Output of a DFT surrogate

benitoite-type MgKP3O9, La_O defect | ML-r2SCAN with HSE06 band edges (remark: further charges may be stable) | ε(+/0) − Ev: 4.37 eV
ordered ZnTe0.5Se0.5 in P3m1, Cr_Zn defect | ML-HSE (remark: further charges may be stable) | ε(+/0) − Ev: 0.03 eV
CrZn3CdON4 in P1, V_Cd defect | ML-r2SCAN with HSE06 band edges (remark: further charges may be stable) | ε(+/0) − Ev: 0.70 eV
ScAgBaSe3 in P2_1/m, Gd_Ag defect | ML-HSE (remark: further charges may be stable; 4f levels left out) | ε(+/0) − Ev: 1.40 eV
MgLiP in P4/nmm, Li_i defect | ML-HSE (remark: further charges may be stable) | ε(+/0) − Ev: 2.07 eV
Cd2Rb2Po2S in C2/m, In_Cd defect | ML-r2SCAN+rVV10 with HSE06 band edges (remark: further charges may be stable) | ε(+/0) − Ev: 1.32 eV
Cd2TeS in P3m1, interstitial S | ML-HSE (remark: further charges may be stable) | ε(+/0) − Ev: 0.09 eV
Ba6SrZrB6O18 in R-3, Ge_B defect | ML-r2SCAN with HSE06 band edges (remark: further charges may be stable) | ε(+/0) − Ev: 3.20 eV
ordered Mg0.2Cd0.8S in R3m, Ac_Cd defect | ML-r2SCAN+rVV10 with HSE06 band edges (remark: further charges may be stable) | ε(+/0) − Ev: 2.38 eV
AlCdAgTe3 in Cm, Si_Al defect | ML-r2SCAN+rVV10 with HSE06 band edges (remark: further charges may be stable) | ε(+/0) − Ev: 0.80 eV
Y2Hf2O5Se2 in I4/mmm, Br on Se's site | ML-HSE (remark: further charges may be stable) | ε(+/0) − Ev: 3.04 eV
tin(IV) oxide in Pbcn, Li_i defect | ML-r2SCAN with HSE06 band edges (remark: further charges may be stable) | ε(+/0) − Ev: 3.12 eV
Ga3DyO6 in P-1, interstitial Ga | ML-r2SCAN with HSE06 band edges (remark: further charges may be stable; 4f levels left out) | ε(+/0) − Ev: 4.55 eV
TiBe15S16 in I-43m, Pd_Be defect | ML-HSE (remark: further charges may be stable) | ε(+/0) − Ev: 0.19 eV
NbAu3Te4 in P-43m, F_Te defect | ML-r2SCAN+rVV10 with HSE06 band edges (remark: further charges may be stable) | ε(+/0) − Ev: 0.87 eV
Ti3Zn2O8 in P4_332, Dy_Zn defect | ML-r2SCAN with HSE06 band edges (remark: further charges may be stable; 4f levels left out) | ε(+/0) − Ev: 4.16 eV